Machine-learning estimates, not calculations

{"formula": "zinc-blende GaAs", "sg": "F-43m", "case": "(La_Ga + O_i) complex", "xc": "estimated DFT-HSE06", "association energy for La_Ga^{0} + O_i^{0} ⇌ (La_Ga-O_i)^{0} (positive if bound) [eV]": 0.29}
{"formula": "4H-SiC", "case": "(Ag_Si + Ag_Si) complex", "xc": "ML-predicted DFT-HSE06", "association energy for Ag_Si^{0} + Ag_Si^{0} ⇌ (Ag_Si-Ag_Si)^{0} (positive if bound) [eV]": 0.34}
{"formula": "alpha-quartz SiO2", "sg": "P3221", "case": "As on Si's site next to Li on Si's site", "xc": "ML-DFT-HSE06", "association energy for As_Si^{+} + Li_Si^{0} ⇌ (As_Si-Li_Si)^{+} (positive if bound) [eV]": 1.27}
{"formula": "romarchite (SnO)", "case": "(Sr_Sn + Ti_Sn) complex", "xc": "surrogate DFT-HSE06", "association energy for Sr_Sn^{0} + Ti_Sn^{0} ⇌ (Sr_Sn-Ti_Sn)^{0} (positive if bound) [eV]": 0.03}